Approximate values from a learned model for known or invented materials:

formula, method, remark, conduction-band offset (second layer minus the first layer) [eV]
In0.375Al0.5Ga0.125As0.1875P0.8125–Mg0.4375Hg0.5625S heterointerface (substrate: InP(001)), ML-HSE06+SOC, this method failed a lab check, -0.77
GaAs–In0.25Al0.5Ga0.25As0.875P0.125 heterointerface (substrate: GaP0.875Sb0.125(001)), ML-HSE06+SOC, this method failed a lab check, -0.06
In0.25Al0.125Ga0.625As–InP0.875As0.125 heterointerface (substrate: GaAs(001)), ML-HSE06+SOC, this method failed a lab check, -0.10
Al0.5In0.5As–Al0.25In0.75As heterointerface (substrate: AlSb(001)), ML-HSE06+SOC, this method failed a lab check, -0.29